Estimates for ideal, clean interfaces

1. PaIr3(100)/tetragonal germanium dioxide (100): ML-predicted r2SCAN+rVV10 (remark: this method failed a lab check: work of separation) work of separation 2.35 J/m²
2. titanium diboride (10-11)/SrMg2N2(0001): ML-predicted r2SCAN+rVV10 (remark: this method failed a lab check: work of separation) work of separation 1.29 J/m²
3. palladium(111) on silicon carbide (10−10) (4H type): ML-predicted r2SCAN+rVV10 (remark: this method failed its lab check) work of separation 3.56 J/m²
4. Pnma Cr3C(011) on Pbam Ru5Si3(010): ML-predicted r2SCAN+rVV10 work of separation 5.2 J/m²
5. CuZn(110) on ruthenium diboride-structured ruthenium diboride (110): ML-predicted r2SCAN+rVV10 (remark: this method has passed no lab check, and failed one on pairs that react) work of separation 3 J/m²
6. Pnma NiGe(001) on Fm-3m Li2S(111): ML-predicted r2SCAN+rVV10 (remark: this method failed a lab check: work of separation) work of separation 0.59 J/m²
7. SnF3(100)/iron diarsenide (101): ML-predicted r2SCAN+rVV10 work of separation 0.54 J/m²
8. copper(110)/strontium metavanadate (001): ML-predicted r2SCAN+rVV10 (remark: this method failed a lab check: work of separation) work of separation 0.99 J/m²